(001)-oriented GeYAl₂ surface (Pmmn); ML-r²SCAN; surface energy 1.01 J/m²